Surrogate-model predictions for real and hypothetical materials (not first-principles results).

compound, space group, system, theory, E_form [eV]
Sr2LaHfGa2SbO11, "P4/n, No. 85", "neutral antimony vacancy, Sb-rich chemical potentials", ML-r2SCAN, 11.51
quadruple perovskite YCu3Cr4O12, -, "neutral oxygen vacancy, O-rich chemical potentials", ML-r2SCAN, 3.26